Rough figures, taken from calculations and perturbed at random

Formula, Symmetry, Case, Method, Remark, Binding energy (positive if they attract) (S_O(+6) + Cu_i(+2) → S_O–Cu_i(+8)) [eV]
monoclinic HfO2, "P21/c, #14", Cu_i-S_O, approximate HSE06 hybrid DFT, the host may rearrange around S_O–Cu_i(+8); S_O–Cu_i(+8) may not be converged; the host may rearrange around S_O(+6); S_O(+6) may not be converged; a level of S_O–Cu_i may be missing, -1.81